Note: every value here is a machine-learned estimate of the named method's result; none was calculated or measured. Some random noise has been added.

The surrogate r2SCAN meta-GGA bulk-to-interface segregation energy for Al on a host lattice site at the plane of contact between Nb₃Ge and SiGe(110) (remark: an idealized interface) is -0.9 eV.
We report the surrogate r2SCAN+rVV10 interfacial work of separation for TiN(001)/NiSi₂(110) with B at 12.2 atoms per nm² between film and substrate (remark: this method has passed no lab check, and failed one on pairs that react) as 1.9 J/m^2.
The interfacial dopant segregation energy for N on a host lattice site placed at the LaSn₃-on-Si(110) interface (remark: an idealized interface), according to surrogate r2SCAN meta-GGA, is -3.8 eV.
The entry for Sc at an interstitial site at the interface of Ir (fcc) on Si(110) (remark: an idealized interface) records the surrogate r2SCAN meta-GGA bulk-to-interface transfer energy (dopant energy at the best interface site minus that in the semiconductor) as about -3.6 eV.
Surrogate HSE06 hybrid DFT predicts the binding energy Eb (neutral defects, > 0 is attractive) for the C_i–O_i center in cubic BAs (#216) to be 1.6 eV.
For the interfacial work of separation (both surfaces relaxed, impurity retained by the one that binds it more strongly) for O-terminated PtCoO₂(0001) covered first with S at a dose of 1.3e15 cm^-2 and then with Pt(111) (remark: this method has passed no lab check, and failed one on pairs that react), the surrogate r2SCAN+rVV10 value is about 0.3 J/m^2.
As for the W(110)-on-Ti₂N(111) interface carrying 13.5 atoms/nm² of B (remark: not checked against measurements), the relaxed work of separation (impurity left on the energetically preferred surface) with surrogate r2SCAN meta-GGA comes out at 3.4 J/m^2.
Using surrogate HSE06 hybrid DFT, we find that the binding energy (positive if they attract) (between neutral defects) for Au on Ge's site next to Y on Ge's site in diamond-cubic Ge (Fd-3m) is 1.9 eV.
Based on surrogate r2SCAN meta-GGA, the interfacial work of separation for the Au(001)/PtCoO₂(01-12) boundary decorated with 9.3e14 Mn atoms per square centimetre (remark: not checked against measurements) is estimated at 2.11 J/m^2.
This section concerns the NbGe₂ (CrSi2 type)/Si(111) heterointerface hosting Sn at a site normally held by Si (remark: an idealized interface), whose best-site segregation energy (interface minus semiconductor interior) in surrogate r2SCAN meta-GGA is -0.6 eV.
Using surrogate HSE06 hybrid DFT, we find that the binding energy (positive if they attract) (between neutral defects) for Li at the Al position complexed with a Ni interstitial defect in θ-aluminum(III) oxide (C2/m, monoclinic) is about 6.67 eV.
Our surrogate HSE06 hybrid DFT estimate of the pair binding energy (energy released on pairing) for neutral defects for a vacancy of Mg next to interstitial Zn in MgO (Fm-3m) is 11.2 eV.
Density functional theory with surrogate HSE06 hybrid DFT puts the E_bind for neutral pair from neutral constituents (positive = bound) for interstitial Nb neighboring interstitial C in gallium antimonide GaSb at about 2.4 eV.
Q: What is the surrogate r2SCAN+rVV10 relaxed work of separation (impurity left on the energetically preferred surface) for an interface holding S at a coverage of 1/4 ML between CuZn(110) and Sr₂TiO₄(001) (remark: this method failed a lab check: a work of adhesion's change between two substrates)? A: 0.6 J/m^2.
The complex binding energy (positive = bound) for neutral defects that surrogate HSE06 hybrid DFT assigns to the complex formed by the Au interstitial and substitutional Pt (Au_{i}–Pt_{Si}) in silicon is 1.2 eV.
If you need the interfacial segregation energy (energy at the preferred interface site, taking the semiconductor interior as zero) for the Al₂Ti₂O₇/Si(001) interface with an interstitial Co atom (remark: an idealized interface; a learned potential made the glass), surrogate r2SCAN meta-GGA gives 0.09 eV.
For a system consisting of the sulfur–rhenium complex ($\mathrm{S_{O}}$–$\mathrm{Re_{Si}}$) in alpha-quartz silica (No. 154), the surrogate HSE06 hybrid DFT E$_{bind}$ (neutral defects, energy cost of separating the pair) is 1.95 eV.
The work of separation (relaxed separated slabs minus the joined interface, per unit area, with the impurity on its preferred side) that surrogate r2SCAN meta-GGA assigns to the AgMg(110)/Si-terminated Ti₃SiC₂(0001) junction incorporating 10.1 atoms of O per square nanometre (remark: not checked against measurements) is about 1.7 J/m^2.
